These calculated values have been blurred a little, so none is exact.

This section concerns a vacancy–Zr defect pair (VHf–ZrHf) in polar orthorhombic HfO₂ (Pca2₁, #29) (remark: Zr_Hf–v_Hf(-4) may not be converged; Zr_Hf–v_Hf can rearrange into a lower defect), whose (2-/4-) thermodynamic transition level above the valence band edge in approximate PBE0 is 1.9 eV.
Based on approximate r²SCAN, the ideal work of separation with unrelaxed surfaces for crystalline Zr3Pb on amorphous ZrO2 (remark: a learned potential made the glass) is estimated at about 4.35 J/m².
We report the approximate HSE06 Eb (isolated defects minus complex) for neutral pair from neutral constituents for a H–Al defect pair (Hᵢ–Al_Zr) in ordered Hf₀.₅Zr₀.₅O₂ (Pc, #7, an ordered alloy) as about 5.01 eV.
Turning to a (10-15) grain boundary in Ru with C in hole 2 and S for its roomy atom and S for its tight atom, the approximate r2SCAN (Ansatz, relaxing) grain boundary segregation energy per defect amounts to -2.0 eV.
Modelling Sb3W on amorphous ZrO2 (remark: a learned potential made the glass) with approximate r²SCAN, one finds that the ideal work of separation with unrelaxed surfaces is about 0.66 J/m².
For vacancy-mediated Ge diffusion on the Ga sublattice in wurtzite GaN (P6₃mc, #186, q = -2), the approximate r²SCAN migration barrier within the (0 0 1) plane is about 2.36 eV.
The approximate PBE0 number for the Eb (isolated defects minus complex) for Ga_Al (q = 0) + Zr_Al (q = 0) → (Ga_Al-Zr_Al) (q = 0) of a Zr–Ga defect pair (ZrAl–GaAl) in 2H-AlN is -0.05 eV.
We consider HfSe2 on HfSSe, for which the approximate r2SCAN+rVV10 with HSE06 band edges Ec(HfSe₂) - Ec(HfSSe) is 0.56 eV.
For the ΦBp for a tetragonal CoGa₃(100) contact to orthorhombic MgTe₂O₅(110) (remark: this method failed a lab check: a barrier's change between two metals on one substrate), the approximate r2SCAN+rVV10 with HSE06 band edges value is 1.73 eV.
Applied to a Ti–C defect pair (TiHf–CO) in ordered Hf₀.₅Zr₀.₅O₂ (Pc, #7, an ordered alloy) (remark: the host may rearrange around C_O–Ti_Hf(+6); C_O–Ti_Hf(+6) may not be converged), approximate HSE06 gives the metastable (6+/5+) thermodynamic transition level below the conduction band edge as 2.9 eV.
Applied to C on O's site next to C on Si's site in alpha-quartz SiO2 (P3221) (remark: C_O–C_Si(-2) has rearranged away from the named sites), approximate r²SCAN gives the Eb (isolated defects minus complex) for C_O (q = -2) + C_Si (q = 0) → (C_O-C_Si) (q = -2) as about 1.09 eV.
Turning to a β-Ta₂N(112̄1̄) contact to tetragonal cadmium tin arsenide (110) (remark: this method failed a lab check: a barrier's change between two metals on one substrate), the approximate r2SCAN+rVV10 with HSE06 band edges ΦBn amounts to about -0.2 eV.
Note on the Ga-for-Si substitution in layer 4 of a-Ti₀.₅₀(Si,Ge)0.50/Si₀.₅Ge₀.₅ interface sample 17 (site 1, NN: 2 Ge + 2 Si): impurity segregation energy from the bulk with approximate HSE06 + spin-orbit coupling is about -0.55 eV.
Next is RhSn on Si(111) (remark: this method failed its lab check), where approximate r2SCAN with HSE06 band edges puts the ΦBp at 0.56 eV.
If you need the electron Schottky barrier shift ΔφBn for Sn in a void of the film (site 2, with 3 Ti and 6 Si as neighbours) at a contact of amorphous Ti0.50Si0.50 on Si, sample 1, approximate r2SCAN (Ansatz, unrelaxed, spin orbit: False) gives about 0.08 eV.
Using approximate r²SCAN, we find that the vacancy formation energy for Ru migration by the vacancy mechanism in Ti (P63/mmc, hcp, on Ti's site, paired with a vacancy of Ti) is 2.21 eV.
If approximate HSE06 is used for vacancy-mediated Y diffusion on the Ga sublattice in β-Ga₂O₃ (C2/m, #12, q = -3) (remark: r2SCAN's barrier changed by +0.34 eV from the smaller supercell to the larger, so it may not be converged in the cell's size; In r2SCAN a form with the empty site further from the guest, or the host further rearranged, lies up to 0.2 eV below the lowest compact form), the resulting max. ETS over solute jumps is about 1.1 eV.
